{"compound": "ordered Al0.25Ga0.75N", "space_group": "No. 8", "system": "v_N (q = 0), at the N-rich extreme", "method": "ML-DFT-r2SCAN", "defect formation energy [eV]": 4.25}
{"compound": "glassy Fe45Co21B34", "method": "ML-DFT-r2SCAN", "remark": "a learned potential made the glass", "density [g/cm³]": 7.33}
{"compound": "amorphous Si46Sr29Al25 oxide", "method": "an ML model of a learned potential", "density [g/cm³]": 3.11}
{"compound": "MgTa2V6O21", "space_group": "No. 143", "system": "(10-10) face", "method": "ML-DFT-r2SCAN", "surface energy [J/m2]": 0.71}
{"compound": "Y6Fe13Sn", "space_group": "No. 156", "method": "ML-DFT-r2SCAN", "shear modulus [GPa]": 45.1}
{"compound": "CdZnSeS", "space_group": "Pmn21", "system": "(101) surface", "method": "ML-r²SCAN+rVV10", "ionization energy [eV]": 6.10}
{"compound": "Fr2RuBr6", "space_group": "No. 225", "method": "ML-r²SCAN+rVV10", "bulk modulus [GPa]": 14.9}
{"compound": "In0.75Ga0.25P/Zn0.1875Mg0.8125S, pseudomorphic on Ge(110)", "method": "ML-HSE06 + SOC", "remark": "this method failed a lab check", "electron barrier from the first layer into the second [eV]": 0.52}
{"compound": "Sr2Ge3", "space_group": "No. 12", "method": "ML-r²SCAN, quasi-harmonic to first order", "mean linear thermal expansion at 300 K by r2SCAN [10⁻⁶/K]": 15.8}
{"compound": "C6H6BFO2", "space_group": "P21/c", "method": "ML-r²SCAN+rVV10", "estimated band gap [eV]": 3.65}
{"compound": "ordered Ba0.25Sr0.75O", "space_group": "No. 65", "system": "N_O, optimal growth conditions for forming the defect", "method": "ML-r²SCAN with HSE06 band edges", "remark": "further charges may be stable", "formation energy with Fermi level in mid gap [eV]": 1.10}
{"compound": "GaAs0.375Sb0.625/In0.625Ga0.375As, pseudomorphic on InP(110)", "method": "ML-HSE06 + SOC", "remark": "this method failed a lab check", "hole barrier from the first layer into the second [eV]": 0.48}
{"compound": "(SiO2)0.837(Bi2O3)0.163 glass", "method": "ML-DFT-r2SCAN", "remark": "a learned potential made the glass", "static dielectric constant": 7.49}
{"compound": "Be4PoTe3", "space_group": "No. 215", "system": "H_i", "method": "an ML model of the study of a defect (r²SCAN, against HSE06's band edges)", "remark": "further charges may be stable", "defect's formation energy in mid-gap, under the growth that favours it [eV]": 1.68}
{"compound": "Pm-3m ScRh3(100) on Fm-3m KI(100)", "method": "ML-r²SCAN+rVV10 with HSE06 band edges", "remark": "this method failed a lab check", "electron barrier [eV]": 1.32}
{"compound": "amorphous Si84La9Mg7 oxynitride with 26% N", "method": "ML-DFT-r2SCAN", "remark": "a learned potential made the glass", "formation energy [eV/atom]": -2.43}
{"compound": "(SiO2)0.85(MgO)0.062(Al2O3)0.036(TiO2)0.052 glass", "method": "ML-DFT-r2SCAN", "remark": "a learned potential made the glass", "estimated gap with tail states [eV]": 3.48}
{"compound": "Na2S", "space_group": "P63/mmc", "system": "interstitial Na", "method": "ML-DFT-HSE06", "remark": "further charges may be stable", "transition level above valence band (+1/0) [eV]": 3.17}
{"compound": "PbS(100) (Fm-3m)/ZnFe2O4(100) (Fd-3m) interface", "method": "ML-r²SCAN+rVV10 with HSE06 band edges", "valence offset (film less substrate) [eV]": 2.00}
{"compound": "Dy2(CN2)3", "space_group": "C2/m", "method": "ML-DFT-HSE06", "remark": "4f levels left out", "estimated band gap [eV]": 3.50}
{"compound": "Zr4NiAg", "space_group": "No. 124", "system": "(310) face", "method": "ML-DFT-r2SCAN", "surface energy [J/m2]": 1.76}
{"compound": "MnTe2O4", "space_group": "No. 135", "system": "(210) face", "method": "ML-DFT-r2SCAN", "ionization energy [eV]": 4.41}
{"compound": "S2C", "space_group": "P21", "system": "at 300 K", "method": "ML-DFT-r2SCAN", "isotopically pure lattice thermal conductivity [W/(m K)]": 2.62}
{"compound": "Ge19As17Te10S54 glass", "method": "ML-r²SCAN+D3", "remark": "a learned potential made the glass", "estimated gap without tail states [eV]": 1.92}